Exercise 4. Use the fact that the ML-estimated formation enthalpy of Y2.9Th0.1Fe5O12 is -2.6 eV per atom.
Exercise 4. Use the fact that the ML-estimated volume per atom of PuP2H6CS8 is 17.40 Å³ per atom.